ML estimates for materials that may not exist (not first-principles results)

At the ML-HSE06 level, melt-quenched amorphous gallium-germanium-selenium (19 at.% Ga, 33 at.% Ge and 48 at.% Se) (remark: a learned potential made the glass) shows a predicted E_gap (excl. tail states) of 1.94 eV. At the ML-RPBE level, the (013) surface of ZrB3 in Pmma shows a RPBE ΔE_ads(*O) of -1.79 eV. According to ML-r2SCAN, the (101) surface of Ce2N in P42/mnm has a work function Φ of 2.62 eV. According to ML-r2SCAN, quasi-harmonic to first order, PaRu2P2 in I4/mmm has an average linear CTE at 300 K (r2SCAN) of 7.7 ppm/°C. According to ML-r2SCAN with HSE06 band edges, a Mg_Sc center in rhombohedral ScRhF6 in R-3, #148 (remark: further charges may be stable) has a charge-state transition level (-1/0) referenced to the VBM of 1.75 eV. At the ML-r2SCAN+rVV10 level, the (01-15) face of rhombohedral Ge5Sb12As8Se40 in R3c, #161 shows an ionization potential of 5.29 eV. According to ML-HSE06 with spin–orbit coupling, the Ge0.1875Si0.8125/Ge0.6875Si0.3125 interface, pseudomorphic on Zn0.75Cd0.25Se(001) (remark: this method failed a lab check) has a valence band offset ΔEv (positive if lower in Si0.3125Ge0.6875) of -0.27 eV. At the ML-r2SCAN+U level, trigonal Cs3Pb2MgF9 in P-3m1, #164 shows a formation energy of -3.02 eV per atom. At the ML-r2SCAN+rVV10 level, triclinic C38H16Cl8O4S4 in P-1, #2 shows an electron effective mass of 5.6 m_0. According to ML-r2SCAN, monoclinic GaSiF7 in P2_1/c, #14 (calculated at 300 K) has a κL (isotopically pure) of 3.9 W/(m K). According to ML-r2SCAN+rVV10 with HSE06 band edges, a cubic potassium magnesium fluoride (100)/cubic beryllium sulfide (111)B stack has a valence band offset ΔEv (positive if lower in BeS) of -4.03 eV. According to ML-r2SCAN+rVV10, triclinic C11H11BrO2S in P-1, #2 has an electron effective mass of 5.8 m_0. According to ML-HSE06 with spin–orbit coupling, the Ga0.875In0.125As/germanium interface, pseudomorphic on GaAs(001) (remark: this method failed a lab check) has a conduction band offset ΔEc (positive if lower in In0.125Ga0.875As) of 0.14 eV. At the ML-r2SCAN level, LaCu4Zn6 in P-6m2 shows a plasma energy of 5.24 eV. At the ML-r2SCAN+rVV10 level, Cu3Au(111) on CaSnO3(001) (orthorhombic perovskite structure) (remark: this method failed a lab check) shows a reversible work per unit area to separate the interface into two free surfaces of 1.33 J/m². At the ML-r2SCAN level, orthorhombic Ca3MoO4Br2 in Amm2, #38 shows a predicted energy gap of 1.27 eV.